# Neural-network predictions for materials that may not exist

Formula	Functional	Remark	Result
amorphous Mg0.8Y0.2O1.1 on SiGe3	ML-r²SCAN with hybrid band edges	a learned potential made the glass; this method failed a lab check	conduction band offset ΔE_c (positive if lower in SiGe3) 2.12 eV
a-Ba0.9Si0.1O1.1/Ge stack	ML-r²SCAN with hybrid band edges	a learned potential made the glass; this method failed a lab check	conduction band offset ΔE_c (positive if lower in Ge) 1.91 eV
a-La2Si2O7/InGaAs2 stack	ML-r²SCAN with hybrid band edges	a learned potential made the glass; this method failed a lab check	conduction band offset ΔE_c (positive if lower in InGaAs2) 3.60 eV
a-Y0.8Si0.2O1.6/monolayer MoTe2 stack	ML-r²SCAN with hybrid band edges	a learned potential made the glass; this method failed a lab check	conduction band offset ΔE_c (positive if lower in MoTe2) 2.83 eV
a-Lu2O3/SiGe stack	ML-r²SCAN with hybrid band edges	a learned potential made the glass; this method failed a lab check	conduction band offset ΔE_c (positive if lower in SiGe) 2.07 eV
a-Zn0.7Al0.3O1.15/4H-SiC stack	ML-r²SCAN with hybrid band edges	a learned potential made the glass; this method failed a lab check	conduction band offset ΔE_c (positive if lower in 4H-SiC) -1.09 eV
a-Sr0.7Ga0.3O1.15/4H-SiC stack	ML-r²SCAN with hybrid band edges	a learned potential made the glass; this method failed a lab check	conduction band offset ΔE_c (positive if lower in 4H-SiC) -0.33 eV
amorphous Sr0.6Ga0.4O1.2 on monolayer MoS2	ML-r²SCAN with hybrid band edges	a learned potential made the glass; this method failed a lab check	conduction band offset ΔE_c (positive if lower in MoS2) 2.88 eV
a-Sc0.7Ta0.3O1.8/4H-SiC stack	ML-r²SCAN with hybrid band edges	a learned potential made the glass; this method failed a lab check	conduction band offset ΔE_c (positive if lower in 4H-SiC) 0.48 eV
a-Y0.7Er0.3O1.09N0.27/Si stack	ML-r²SCAN with hybrid band edges	a learned potential made the glass; this method failed a lab check; 4f levels left out	conduction band offset ΔE_c (positive if lower in Si) 1.23 eV
a-Cd0.6Sc0.4O1.2/GaN stack	ML-r²SCAN with hybrid band edges	a learned potential made the glass; this method failed a lab check	conduction band offset ΔE_c (positive if lower in GaN) -0.72 eV
a-Sr0.8Hf0.2Se2.06N0.23/4H-SiC stack	ML-r²SCAN with hybrid band edges	a learned potential made the glass; this method failed a lab check	conduction band offset ΔE_c (positive if lower in 4H-SiC) 0.12 eV